Crystal  Space group  Case  Functional  Remark  Result
Na3Be2ZnP3  P-62m  -  ML-r2SCAN meta-GGA  -  incompressibility 55 GPa
NaTh2S3  R-3m  -  ML-r2SCAN meta-GGA  -  G 31.0 GPa
BaLu6Ge7O24  P2_1/m  Lu hopping between interstitial positions, ion charge: 2, path: the easiest  ML-r2SCAN on a learned potential's paths  -  migration barrier 1.79 eV
Zr3Sn/a-ZrO2 stack  -  -  ML-r2SCAN meta-GGA  a learned potential made the glass  unrelaxed work of adhesion 3.20 J/m2
InN  P63mc  Mg on In's site, in the growth that favours it most  ML-r2SCAN with HSE06 band edges  further charges may be stable  defect formation energy E^f for a mid-gap Fermi level 1.33 eV
AlN(0001) covered by YB2  -  -  ML-r2SCAN meta-GGA  -  energy per unit interface area 1.79 J/m2
ZnBeAlAsN4  I-4  -  ML-r2SCAN meta-GGA  -  clamped-ion permittivity ε_∞ computed with the r2SCAN functional 5.03
AlHf/a-ZrO2 stack  -  -  ML-r2SCAN meta-GGA  a learned potential made the glass; this method failed a lab check  effective work function 3.76 eV
Rb2BaAl3Ag9C3  P1  -  ML-r2SCAN meta-GGA  -  resistivity ρ at 300 K 26.3 μΩ cm
KW2O5(AsO4)  P2_12_12_1  neutral vacant W site, in the tungsten-rich limit  ML-r2SCAN meta-GGA  -  E_form 12.90 eV
melt-quenched amorphous Hf31.1Sr1.4Si1.4O66.2  -  -  ML-r2SCAN meta-GGA  a learned potential made the glass  ε(0) 18.0
Yb2Al17  F-43m  -  ML-r2SCAN meta-GGA  -  predicted energy band gap 0.00 eV